Estimates for ideal, clean interfaces

a TaN(10$\bar{1}$0) [P$\bar{6}$2m]/tetragonal AgGaSe$_{2}$(103) stack was studied in estimated r2SCAN+rVV10 (remark: this method failed a lab check: work of separation), where its work of separation equals 2.28 J/m².
P63/mmc Re(0001) on Cmcm ScSi(001) was studied in estimated r2SCAN+rVV10, where its work of separation equals 3.58 J/m².